- Pd(001) on wurtzite-structured ZnO(10−10): ML-r2SCAN+rVV10 with HSE06 band edges electron barrier 0.63 eV
- Pd(001) on monazite-structured LaPO$_4$(001): ML-r2SCAN+rVV10 with HSE06 band edges electron barrier 3.88 eV
- Cu3Au(111) on Cu2O(111) (cuprite structure): ML-r2SCAN+rVV10 with HSE06 band edges electron barrier 1.02 eV
- CoAl(110) on rock salt-structured KBr(110): ML-r2SCAN+rVV10 with HSE06 band edges electron barrier 2.29 eV